Surrogate-model predictions

## 4H-SiC, Hf substituting for C adjacent to Be on the Si sublattice
estimated HSE06 results
binding energy (positive if they attract) (Be_Si(-1) + Hf_C(+1) → Be_Si–Hf_C(0)): 3.27 eV

## tungstenite (WS2) in P63/mmc, La on W's site next to interstitial F
estimated HSE06 results
binding energy (positive if they attract) (La_W(+1) + F_i(-1) → La_W–F_i(0)): 1.24 eV

## wurtzite GaN, Zr occupying one Ga site as a nearest neighbour of an interstitial F atom
ML-estimated HSE06 results
charge-neutral pair binding energy: 3.56 eV

## LaAlO3 in R-3c, As_int in charge state +1, rhombohedral
ML-estimated HSE06 results
migration enthalpy: 1.34 eV

## monoclinic ZrO2 in P21/c, 1NN complex of an extra Cl atom between lattice sites with an extra Co atom between lattice sites
ML-predicted HSE06 results
remark: shallow levels aren't counted
transition level below conduction band (0/-1): 1 eV

## diamond, Ru_i in the +1 charge state
estimated r2SCAN results
migration enthalpy: 1.93 eV

## silicon, single Fe interstitial in the first coordination shell of the Be_Si substitutional defect
estimated HSE06 results
complex binding energy for total charge -1: 1.2 eV

## CaF2 in Fm-3m, Te on F's site next to interstitial Li
estimated HSE06 results
binding energy, neutral complex from neutral partners: 5.67 eV